a-Ge–Te–Se (7 at.% Ge, 60 at.% Te and 33 at.% Se) was studied in ML-r2SCAN+rVV10 (remark: a learned potential made the glass), where its mean number of nearest neighbours equals 2.3. Within ML-r2SCAN+U, CuMo<sub>2</sub>O<sub>12</sub>P<sub>3</sub> [C2] is found to have a width of the magnon spectrum of 15.7 meV. A (001)-oriented surface of MgMn<sub>4</sub>O<sub>10</sub> [P-1] (from the bulk band edges) was studied in ML-r2SCAN+U, where its electron affinity (EA) equals 6.47 eV. A neutral vacancy on the In sublattice in Ca<sub>2</sub>InN [Cmcm] was studied in ML-r2SCAN, where its M<sub>tot</sub>(with vacancy) − M<sub>tot</sub>(pristine) equals 0.003 Bohr magnetons. Within ML-r2SCAN, MgNiRh4Er2 [P4/mmm] (remark: 4f moments left out) is found to have a spin polarisation at the Fermi level of -33 %. BaIn<sub>2</sub>Se<sub>4</sub> [P4/nbm] was studied in ML-r2SCAN+rVV10, where its minimum lattice contribution to the thermal conductivity equals 0.384 W m-1 K-1. AlHf<sub>6</sub>Mo<sub>3</sub>Si [I4/mmm] was studied in ML-r2SCAN, where its cohesive energy E<sub>c</sub> equals 6.11 eV per atom. Within ML-r2SCAN+rVV10, a-Al-Y-Mg-Hf-O-N (cation ratio Al:Y:Mg:Hf = 49:24:19:8, N/(N+O) = 0.37) (remark: a learned potential made the glass) is found to have an average coordination number of the cations of 4.75.